All values below are estimates from a machine-learned model of what the named method would give, not calculations or measurements. Some random noise has been added.

The surrogate hybrid DFT (HSE06) data give the binding energy (positive if they attract) (between neutral defects) for the Pt–O complex (Pt$_{\mathrm{i}}$–O$_{\mathrm{i}}$) in zinc-blende Si$_{0.5}$Ge$_{0.5}$ (an ordered alloy) as 0.72 eV.
For a system consisting of a pair made of substitutional Zn and substitutional Mn in diamond cubic Si, the surrogate hybrid DFT (HSE06) binding energy (positive if they attract) (between neutral defects) is 0.63 eV.
Using surrogate hybrid DFT (HSE06), we find that the binding energy (positive if they attract) (between neutral defects) for substitutional Be paired with substitutional Ru in diamond cubic Si (Fd-3m) is 1.1 eV.
Question: For Sc on Ge's site next to interstitial O in zinc-blende SiGe (F-43m, an ordered alloy), what is the complex binding energy (> 0 is attractive) for neutral pair from neutral constituents in surrogate hybrid DFT (HSE06)? Answer: 1.8 eV.
Surrogate hybrid DFT (HSE06) puts the binding energy (neutral pair from neutral constituents, isolated defects minus complex) for zirconium substituting for silicon next to an interstitial tantalum atom (Zr<sub>Si</sub>–Ta<sub>i</sub>) in zinc-blende Si<sub>0.5</sub>Ge<sub>0.5</sub> (compositionally ordered alloy) at 1.3 eV.
With exchange and correlation described by surrogate hybrid DFT (HSE06), the interstitial trapping energy for the complex formed when the H_i defect joins a vacancy with four Bi on neighbouring lattice sites in germanium (remark: all defects neutral) is 0.7 eV.
